ML estimates for known or invented materials (not first-principles results)

Task: estimate the ML-r2SCAN result for Y6Tb23Si in Fm-3m.
Answer: interband ε2 (5 eV) 4.1

Q: What does ML-r2SCAN give for Pd9CuAg2 in P4/mmm?
A: The interband ε2 (5 eV) is 5.0.

Q: What does ML-r2SCAN give for Ti12Co18Ir5Pd2Rh3 in P2?
A: The interband ε2 (5 eV) is 10.

Task: estimate the ML-r2SCAN result for TiCu9In2 in R-3m.
Answer: interband ε2 (5 eV) 6.3

Task: estimate the ML-r2SCAN result for CaNiPtAl5 in Imm2.
Answer: interband ε2 (5 eV) 6.5

Task: estimate the ML-r2SCAN result for Li3Al4 in C2/m.
Answer: interband ε2 (5 eV) 2.8

Q: What does ML-r2SCAN give for Sc4SnAgZn2 in R-3m?
A: The interband ε2 (5 eV) is 8.4.

Q: What does ML-r2SCAN give for Au2SnSi2 in Pmmn?
A: The interband ε2 (5 eV) is 6.2.